1. cubic Cs(110) on a tetragonal CuInTe₂(110) substrate: ML-r2SCAN+rVV10 with HSE06 band edges (remark: this method failed a lab check) electron barrier 0.10 eV
2. Sn-Zn-Hf-W-O glass (cation ratio Sn:Zn:Hf:W = 67:14:10:9): ML-r2SCAN+rVV10 (remark: a learned potential made the glass) Young's modulus 118 GPa